Surrogate-model predictions

estimated r2SCAN+rVV10 run on film of Fm-3m CdF2 (110) on I4/mmm K2MgH4 (001) finished: work of separation = 0.78 J/m²
estimated r2SCAN+rVV10 run on film of Pnma Ni2Si (101) on Im-3m Mo (110) finished: work of separation = 4.79 J/m²